Within ML-r2SCAN meta-GGA, InAlP2(110) with a Pd2Ge overlayer is found to have an areal energy density of the interface of 0.8 J/m².

MgAu14SiO24 (space group No. 2) was studied in ML-r2SCAN meta-GGA, where its ΔEf equals -0.5 eV/atom.

Within ML-r2SCAN meta-GGA, a MgSbTe2I(10-17) slab (space group No. 166) is found to have a surface energy per unit area of 0.2 J/m².

a TbZrOs4(21-30) slab (space group No. 186) was studied in ML-r2SCAN meta-GGA, where its vacuum work function equals 3.9 eV.

the 4H-SiC/amorphous Ti0.9Zr0.1O2 interface was studied in ML-r2SCAN with hybrid band edges (remark: a learned potential made the glass; this method failed a lab check), where its electron barrier from 4H-SiC into Ti0.9Zr0.1O2 equals -0.4 eV.

NiAl(110) on top of MoN-terminated MoN(11−20) (δ-MoN type) was studied in ML-r2SCAN+rVV10 (remark: this method failed a lab check), where its work of interfacial separation per unit area equals 3.0 J/m².

Within ML-GGA-PBEsol, a Sn2In7(2-1-12) slab (space group No. 162) is found to have a vacuum work function of 4.0 eV.

glassy Si28.2Ta5.4O59.8N6.6 was studied in an ML model of a learned potential, where its specific mass equals 3.1 g/cc.

Within ML-DFT-LDA, an InGaSe2S2(01-1) slab (space group No. 2) is found to have a VBM depth below vacuum of 5.9 eV.

Within ML-r2SCAN meta-GGA, Sc3InN (space group Pm-3m) is found to have an electrical resistivity at 300 K of 21 μΩ cm.

HfBi4Al (space group F-43m) was studied in ML-r2SCAN meta-GGA, where its modulus of elasticity in shear equals 11 GPa.

ZrSc7N8 (space group No. 225) was studied in ML-PBEsol+SOC, where its electrical resistivity at 300 K equals 12 μΩ cm.

Within ML-r2SCAN meta-GGA, the crystalline Ta3Ir/amorphous HfO2 interface, with 2 O/nm² at the interface (remark: a learned potential made the glass; this method failed a lab check) is found to have an eWF of 3.9 eV.

Within ML-r2SCAN+rVV10 with HSE06 band edges, a Sc(0001) contact to MoSSe monolayer (S side down) (remark: this method failed a lab check) is found to have an n-type Schottky barrier of 0.6 eV.

Ta2Te2Se (space group C2/m) was studied in ML-r2SCAN meta-GGA, where its modulus of elasticity in shear equals 37 GPa.

Within ML-r2SCAN meta-GGA, TlMnNpSe3 (space group No. 11) is found to have an isotopically pure average lattice thermal conductivity at room temperature (r2SCAN, BTE) of 0.7 W/m·K.